{"compound": "iridium(100)/1L-h-BN", "method": "ML-r2SCAN+rVV10 with HSE06 band edges", "remark": "this method failed a lab check", "electron barrier [eV]": 3.8}
{"compound": "tantalum carbide (100)/1L-WSi₂N₄", "method": "ML-r2SCAN+rVV10 with HSE06 band edges", "remark": "this method failed a lab check", "electron barrier [eV]": 0.4}
{"compound": "nickel ditelluride/1L-HfSe₂", "method": "ML-r2SCAN+rVV10 with HSE06 band edges", "remark": "this method failed a lab check", "electron barrier [eV]": 0.2}
{"compound": "antimony(0001)/1L-Bi₂Se₃", "method": "ML-r2SCAN+rVV10 with HSE06 band edges", "remark": "this method failed a lab check", "electron barrier [eV]": -0.7}